* amorphous Ti74Ta26 oxide: ML-r2SCAN+rVV10 (remark: a learned potential made the glass) density 5.2 g/cm³
* trigonal ordered Zr0.8Ti0.2N (space group P3m1, #156): ML-r2SCAN energy of formation -1.9 eV per atom
* amorphous Nb0.71Zr0.29Ox: ML-r2SCAN+rVV10 (remark: a learned potential made the glass) density 4.6 g/cm³
* tetragonal CeSnSbN (space group P4/nmm, #129): ML-r2SCAN energy of formation -0.9 eV per atom
* orthorhombic YNi2Al5(103) slab (space group Immm, #71): ML-RPBE adsorption energy of CO by RPBE -1.3 eV
* CdO/Mg0.375Zn0.625O on Cd0.1875Zn0.8125O(0001): ML-HSE06 + spin-orbit coupling (remark: this method failed a lab check) hole barrier from the first layer into the second 0.6 eV
* monoclinic La6Rh3Ag (space group P2_1/m, #11): ML-r2SCAN shear modulus 12 GPa
* YC2–AlN(000-1) interface: ML-r2SCAN interface energy 1.6 J/m²
* amorphous Sn0.63Ga0.23Ta0.14Ox: ML-r2SCAN+rVV10 (remark: a learned potential made the glass) formation energy -2.0 eV/atom
* amorphous Zr76La10Ge7Hf7 oxide: ML-r2SCAN+rVV10 (remark: a learned potential made the glass) Young's modulus 128 GPa
* monoclinic KAgBi2O4 (space group C2, #5): ML-r2SCAN and r2SCAN+rVV10 static permittivity 15
* tetragonal CePuO5 (space group P4_2/mbc, #135), at 300 K: ML-r2SCAN isotopically pure lattice thermal conductivity 6 W/(m K)
* hexagonal RbTaW2Se6(10-10) slab (space group P-62m, #189): ML-r2SCAN+rVV10 surface energy 0.8 J/m²
* monoclinic PdPt3Ge4 (space group Pm, #6): ML-r2SCAN shear modulus 62 GPa
* Ta3AlGe2 (space group P63/mmc), Al and Ta on each other's sites, charge: 0: ML-r2SCAN energy to exchange two nearby atoms 2.0 eV
* orthorhombic Nb3Ru8Sn5 (space group Cmmm, #65), V_Ru×, Ru-rich: ML-r2SCAN defect formation energy 0.1 eV